The numbers that follow are not calculations or measurements: all are machine-learned estimates of what the specified method would give. Some random noise has been added.

Checked the surrogate DFT-HSE06 pair binding energy (neutral defects, isolated defects minus complex) for Bi on Zr's site next to interstitial F in monoclinic ZrO2 (P21/c) and got about 3.8 eV.
The binding energy (neutral defects, positive = bound) for a palladium–germanium defect pair (Pdᵢ–Ge_Ga) in GaAs, according to surrogate DFT-HSE06, is 0.5 eV.
Evaluating the binding energy (positive if they attract) (between neutral defects) for Cu on In's site next to Hf on Ga's site in CuAu-I ordered InGaAs2 (P-4m2, an ordered alloy) with surrogate DFT-HSE06 gives 0.9 eV.
This section concerns a nearest-neighbor Sn(Ge)–P(O) pair in rutile GeO2 (P42/mnm, No. 136), whose binding energy (neutral defects, > 0 is attractive) in surrogate DFT-HSE06 is 0.0 eV.
The binding energy of the complex (energy released on pairing) for neutral defects for the tantalum–aluminum complex (Ta_i–Al_i) in sinoite (Si2N2O), according to surrogate DFT-HSE06, is 2.4 eV.
If surrogate DFT-HSE06 is used for Cu on La's site next to H on O's site in hexagonal La2O3 (P-3m1), the resulting complex binding energy (> 0 is attractive) for neutral defects is 1.44 eV.
In surrogate DFT-HSE06, the Eb for neutral defects (energy released on pairing) associated with a cobalt interstitial paired with an oxygen interstitial (Co_i–O_i) in sinoite (N2OSi2) is 3.7 eV.
In surrogate DFT-HSE06, the binding energy (positive if they attract) (between neutral defects) associated with a Fe interstitial defect neighboring a Pd interstitial defect in fluorite CeO2 is 1.6 eV.
For a defect pair of a Na-on-Ga substitution and a Zn-on-Ga substitution (Na_Ga–Zn_Ga) in zinc-blende GaP, the surrogate DFT-HSE06 association energy (neutral defects, positive if bound) is about 0.5 eV.
In the surrogate DFT-HSE06 description of B on Al's site next to N on O's site in theta-Al2O3 (C2/m), the binding energy (positive if they attract) (between neutral defects) is about 0.3 eV.
